formula & space group & case & functional & remark & IP [eV] \\
\hline
ordered Cd0.5Mg0.5S & Pmc2_1 & (010) surface plane, from the bulk band edges & ML-r2SCAN & - & 6.70 \\
SrAgAsS4 & Cmcm & (112) surface plane, from the bulk band edges & ML-r2SCAN & - & 5.56 \\
NiIn3O6 & Ibca & (110) surface plane, from the bulk band edges & ML-HSE06 & - & 6.51 \\
CrNbF6 & P-1 & (100) surface, from the bulk band edges & ML-HSE06 & - & 5.95 \\
Ca6Ge3H32C28 & P-1 & (102) surface plane, from the bulk band edges & ML-r2SCAN & - & 4.39 \\
SrS & Fm-3m & (100) surface, from the bulk band edges & ML-r2SCAN+rVV10 & - & 4.87 \\
Sm2SnMnO6 & R-3 & (10-11) surface plane, from the bulk band edges & ML-r2SCAN+U & 4f levels left out & 3.99 \\
Ca2V2SbAsO12 & P1 & (100) surface plane, from the bulk band edges & ML-r2SCAN & - & 8.04 \\
SNa2 & Pbcn & (001) surface plane, from the bulk band edges & ML-r2SCAN & - & 4.02 \\
Na2LiInSn2F12 & C2 & (13-1) surface plane, from the bulk band edges & ML-r2SCAN & - & 6.58 \\
CaLa2N18 & P-6 & (11-21) surface, from the bulk band edges & ML-r2SCAN & - & 5.96 \\
K4Tl4As2N8O13 & P-3m1 & (10-11) surface plane, from the bulk band edges & ML-HSE06 & - & 5.70 \\
C9H6O3W & P2_1/m & (001) surface plane, from the bulk band edges & ML-HSE06 & - & 5.99 \\
Be3ZnW2Se2S6 & P1 & (11-1) surface plane, from the bulk band edges & ML-r2SCAN+U & - & 5.57 \\
Sn3As2Se6 & R-3m & (0001) surface plane, from the bulk band edges & ML-HSE06 & - & 4.81 \\
LiPH2Se2 & C2/m & (31-2) surface plane, from the bulk band edges & ML-r2SCAN+rVV10 & - & 5.65 \\
RbK2PdF5 & P4/mbm & (201) surface plane, from the bulk band edges & ML-r2SCAN & - & 5.98 \\
Ba2HfO4 & Cmmm & (100) surface plane, from the bulk band edges & ML-r2SCAN & - & 3.84 \\
Zn2Sn3O8 & P4_2/m & (121) surface plane, from the bulk band edges & ML-r2SCAN & - & 7.48 \\
zinc fluoride & Fm-3m & (110) surface plane, from the bulk band edges & ML-r2SCAN & - & 8.60 \\
calcium indate & C2/c & (110) surface plane, from the bulk band edges & ML-HSE06 & - & 6.60 \\
K2PbWO6 & I4/m & (100) surface, from the bulk band edges & ML-r2SCAN & - & 6.95 \\
Sr2SiO3Cl2 & I4/m & (310) surface plane, from the bulk band edges & ML-HSE06 & - & 7.33 \\
Ba8Pt3S5 & P4/mmm & (101) surface plane, from the bulk band edges & ML-HSE06 & - & 4.08 \\